About these data: all values are estimated by a machine-learned model of the named method and are neither calculated nor measured. Some random noise has been added.

Method: ML-estimated HSE06; property: binding energy (separated minus paired, all defects neutral); structure: the nearest-neighbour pair of Bi occupying one Sn site and N substituting for O in SnO2 (P42/mnm); value: about 2.2 eV.
The ML-estimated HSE06 number for the neutral-pair binding energy (positive when the pair is more stable than its separate neutral parts) of the first-neighbour pair formed by the Ag interstitial and one Sb atom in place of a host Ga atom in InGaZnO4 (P2/m) is about -0.25 eV.
Applied to a single Mn interstitial next to interstitial C in GaN (remark: all defects neutral), ML-estimated HSE06 gives the pairwise binding energy as 3.8 eV.
As for the Na adatom with a single Zn atom replacing W as its nearest neighbour in monolayer WSe2, the defect binding energy (pair and separate parts all uncharged, positive means bound) with ML-estimated HSE06 comes out at 2.3 eV.
According to ML-estimated HSE06, the binding energy (neutral pair relative to its separate neutral parts, positive if bound) for the nearest-neighbour configuration of a single Ag interstitial and one Si atom in place of a host Zn atom in ZnSe equals 0.1 eV.
ML-estimated HSE06 pair binding energy (energy of the isolated neutral defects minus that of the neutral pair) for Ni occupying one Si site immediately neighbouring the Co interstitial in 3C-SiC: 2.75 eV.
